Properties predicted by machine learning for materials that may not exist (not first-principles results).

ML-r2SCAN+rVV10 gives Pd(111)/ThO2(110) (fluorite type) a separation between the metal and substrate slabs of 2.36 angstrom.
ML-r2SCAN+rVV10 gives Re(0001)/NaF(001) (rock salt type) a separation between the metal and substrate slabs of 2.73 angstrom.
ML-r2SCAN+rVV10 gives CoAl(110)/VB(111) (CrB type) a separation between the metal and substrate slabs of 1.63 angstrom.
ML-r2SCAN+rVV10 gives Ir(111) on TiSi-ended Ti5Si3(10−11) (Mn5Si3 structure) a separation between the metal and substrate slabs of 1.53 angstrom.
ML-r2SCAN+rVV10 predicts that CuZn(110) on ZnF2(100) (rutile structure) has a separation between the metal and substrate slabs of 2.02 angstrom.
ML-r2SCAN+rVV10 gives CuAu(101) on IrSi(010) (MnP structure) a separation between the metal and substrate slabs of 1.98 angstrom.
ML-r2SCAN+rVV10 predicts that Nb(110)/Ti-terminated Ti2AlC(0001) (211 MAX type) has a separation between the metal and substrate slabs of 2.52 angstrom.
ML-r2SCAN+rVV10 gives NiAl(110) on Pd-ended PdCoO2(0001) (delafossite structure) a separation between the metal and substrate slabs of 2.10 angstrom.
ML-r2SCAN+rVV10 gives Cu(001) on Ti-ended Ti2GaC(0001) (211 MAX structure) a separation between the metal and substrate slabs of 2.15 angstrom.
ML-r2SCAN+rVV10 predicts that Pt(111)/W2C(111) (ζ-Fe2N type) has a separation between the metal and substrate slabs of 1.70 angstrom.
ML-r2SCAN+rVV10 gives Ni(111)/NiSi(210) (MnP type) a separation between the metal and substrate slabs of 1.57 angstrom.
ML-r2SCAN+rVV10 predicts that Rh(111)/Al-terminated Ti3AlC2(0001) (312 MAX type) has a separation between the metal and substrate slabs of 1.98 angstrom.
ML-r2SCAN+rVV10 gives Rh(001)/Mo2C(111) (ζ-Fe2N type) a separation between the metal and substrate slabs of 1.40 angstrom.
ML-r2SCAN+rVV10 predicts that CuZn(110) on Al2SiO5(101) (andalusite structure) has a separation between the metal and substrate slabs of 1.86 angstrom.
ML-r2SCAN+rVV10 gives La(111) on TiC(001) (rock salt structure) a separation between the metal and substrate slabs of 2.38 angstrom.
ML-r2SCAN+rVV10 gives Zn(0001)/PtCoO2(01−12) (delafossite type) a separation between the metal and substrate slabs of 1.87 angstrom.
ML-r2SCAN+rVV10 predicts that CoAl(110) on CaF2(110) (fluorite structure) has a separation between the metal and substrate slabs of 2.24 angstrom.
ML-r2SCAN+rVV10 predicts that Ca(111) on YF3(001) (β-YF3 structure) has a separation between the metal and substrate slabs of 1.71 angstrom.
ML-r2SCAN+rVV10 gives Nb(110) on Mo-ended MoC(0001) (tungsten carbide structure) a separation between the metal and substrate slabs of 2.39 angstrom.
ML-r2SCAN+rVV10 predicts that Fe(110)/Sr-terminated SrZrO3(101) (orthorhombic perovskite type) has a separation between the metal and substrate slabs of 2.45 angstrom.
ML-r2SCAN+rVV10 predicts that Ag(111)/VSi2(11−21) (C40 type) has a separation between the metal and substrate slabs of 2.18 angstrom.
ML-r2SCAN+rVV10 gives Al(111)/YTaO4(010) (M′-fergusonite type) a separation between the metal and substrate slabs of 2.12 angstrom.
ML-r2SCAN+rVV10 gives Bi(0001)/WC-terminated W2C(110) (ζ-Fe2N type) a separation between the metal and substrate slabs of 1.72 angstrom.
ML-r2SCAN+rVV10 gives TiN(001)/NaTaO3(120) (orthorhombic perovskite type) a separation between the metal and substrate slabs of 1.94 angstrom.